Approximate values from a learned model for possibly hypothetical materials (not simulated directly).

compound, symmetry, method, absorption coefficient at 589 nm from direct transitions [per μm]
Li4MgN3H3, #44, ML-r2SCAN shifted to the HSE06 gap, 0